Crystal  Method  Remark  Unrelaxed W_sep [J m-2]
film of Cr₃Si on a-ZrO₂  ML-DFT (r2SCAN)  a learned potential made the glass  2.4
Co3Ti on amorphous ZrO2  ML-DFT (r2SCAN)  a learned potential made the glass  3.0
film of Ru₃Al on a-ZrO₂  ML-DFT (r2SCAN)  a learned potential made the glass  2.3
film of largely disordered AlSr on a-HfSiO₄  ML-DFT (r2SCAN)  a learned potential made the glass  2.4
film of MnTa on a-ZrO₂  ML-DFT (r2SCAN)  a learned potential made the glass  3.5
film of crystalline NbWC₂ on a-SiO₂  ML-DFT (r2SCAN)  a learned potential made the glass  0.7
film of Os₃Ni on a-ZrO₂  ML-DFT (r2SCAN)  a learned potential made the glass  2.2
film of crystalline Pt₃Ni on a-ZrO₂, with 2 O/nm² at the interface  ML-DFT (r2SCAN)  a learned potential made the glass  1.9